All results below come from a machine-learned surrogate that estimates what the named method would give; none is a calculation or measurement. Some random noise has been added.

Using ML-predicted HSE06, we find that the stepwise interstitial binding energy for the vacancy-centred InV cluster in Ge after capturing interstitial Pd (remark: all defects neutral) is 2.99 eV.
Checked the ML-predicted HSE06 defect-pair binding energy for the first-neighbour pair formed by an interstitial Na atom and substitutional Co on the Ge site in Ge (remark: all defects neutral) and got about 1.0 eV.
For the defect-pair binding energy (all species neutral, positive for attraction) of the 1NN complex of Mg at a site normally held by Si with a single Ni interstitial in SiGe, ordered as zinc blende (the real alloy is random), ML-predicted HSE06 yields 1.2 eV.
For reference, the ML-predicted HSE06 defect-pair binding energy for the 1NN complex of a single Sn atom replacing Si with Mn at a site normally held by Si in Si (remark: all defects neutral) is about 0.3 eV.
In the ML-predicted HSE06 description of a vacant site bordered by one Te and two S in substitutional positions in germanium, the overall cluster binding energy (all species neutral, positive when more stable than the fully separated parts) is 6.7 eV.
If you need the defect-pair binding energy (all species neutral, positive for attraction) for Be substituting for Ge in the first coordination shell of the F_i defect in SiGe, ML-predicted HSE06 gives about 1.60 eV.
The association energy (energy released on pairing, with all species neutral) that ML-predicted HSE06 assigns to Hf at a site normally held by Si immediately neighbouring interstitial Zn in SiGe (F-43m) is 2.8 eV.
Using ML-predicted HSE06, we find that the interstitial binding energy (relative to the existing neutral cluster and a distant neutral interstitial, positive if bound) for the Ni interstitial trapped by a vacancy whose nearest neighbours include two B in Ge is 3.03 eV.
For SiGe (F-43m) containing the P_Si substitutional defect and an extra B atom between lattice sites as nearest neighbours, the binding energy (drop in energy from two distant neutral defects to one neutral pair) at the ML-predicted HSE06 level of theory is 1.7 eV.
Estimated binding energy (separated minus paired, all defects neutral) for the Pt_Si substitutional defect as a nearest neighbour of the Co-on-Si substitution in Si (Fd-3m) (ML-predicted HSE06): 0.3 eV.
ML-predicted HSE06 puts the pair binding energy for one Fe atom in an interstitial position directly beside one Hf atom in an interstitial position in Ge (remark: all defects neutral) at 2.02 eV.
For the cumulative binding energy for a complex of one vacancy and two Sn on adjoining lattice sites in Si (remark: all defects neutral), the ML-predicted HSE06 value is 1.7 eV.
